Approximate values from a learned model for real and hypothetical materials

With ML-r2SCAN+rVV10, we obtain for the (210) facet of silver magnesium indium sulfide AgMg2InS4 (Pmn2_1) (from the bulk band edges) an ionization energy of 6.38 eV.